Surrogate-model predictions

formula  functional  remark  interfacial work of separation [J m⁻²]
tetragonal FePt(100)/cubic ZrO2(111) junction  ML-predicted r2SCAN+rVV10  this method failed a lab check: work of separation  1.4
cubic ScB12(111)/cubic LaRu2(111) junction  ML-predicted r2SCAN+rVV10  -  4.57
cubic LaCd(110)/hexagonal ZrNi3(10-10) junction  ML-predicted r2SCAN+rVV10  -  3.2
cubic LaSe(100)/orthorhombic CuSbS2(001) junction  ML-predicted r2SCAN+rVV10  this method failed a lab check: work of separation  1.64
cubic Pt(110)/cubic NbRh3(111) junction  ML-predicted r2SCAN+rVV10  -  4.39
tetragonal Dy2O2Te(103)/cubic Ge(110) junction  ML-predicted r2SCAN+rVV10  -  1.02
orthorhombic BaAg2(011)/hexagonal Zr(10-11) junction  ML-predicted r2SCAN+rVV10  -  1.9
tetragonal NbAs(103)/tetragonal SrNb4O6(001) junction  ML-predicted r2SCAN+rVV10  -  1.33
Fm-3m Al(111) on Pnma GeS(001)  ML-predicted r2SCAN+rVV10  this method failed a lab check: work of separation  0.45
cubic Ni(111)/trigonal SrMg2N2(0001) junction  ML-predicted r2SCAN+rVV10  this method failed a lab check: work of separation  1.61
hexagonal Cd(0001)/hexagonal NbN(10-10) junction  ML-predicted r2SCAN+rVV10  -  1
C2/m Pt3Si(11-1) on Pm-3m NbIr3(110)  ML-predicted r2SCAN+rVV10  -  4.36